compound	space group	method	predicted bandgap [eV]
C4H6LiN3O6	No. 2	ML-GW (G0W0@r2SCAN)	6.65
Cs2CeI2Br4	No. 139	ML-DFT-HSE06	2.13